Approximate values from a learned model for possibly hypothetical materials (not simulated directly).

AgBeSc5Ti2N8 (P3m1) was studied in ML-DFT (r2SCAN), where its bulk modulus B$_{0}$ equals 199 GPa.
Hf$_{3}$SbC$_{2}$ (P6$_{3}$/mmc, #194) was studied in ML-DFT (r2SCAN), where its bulk modulus B$_{0}$ equals 176 GPa.
Within ML-DFT (r2SCAN), Ho$_{2}$LuNi$_{3}$As$_{3}$ (P$\bar{6}$2m, #189) is found to have a bulk modulus B$_{0}$ of 121 GPa.
Within ML-DFT (PBEsol), MgZrN$_{2}$ (I4$_{1}$/amd, #141) is found to have a bulk modulus B$_{0}$ of 197 GPa.
Within ML-r2SCAN+rVV10, BaNb$_{2}$Te$_{4}$Mo$_{2}$ (I4/m, #87) is found to have a bulk modulus B$_{0}$ of 61 GPa.
Within ML-DFT (r2SCAN), Cr8Cd2Cu3Ge2 (P4/nmm) is found to have a bulk modulus B$_{0}$ of 100 GPa.
Within ML-DFT (r2SCAN), lanthanum(III) tungstate (P2$_{1}$/c, #14) is found to have a bulk modulus B$_{0}$ of 60 GPa.
Within ML-DFT (r2SCAN), Ra2CaPo2Pt3SeO18 (P312) is found to have a bulk modulus B$_{0}$ of 96 GPa.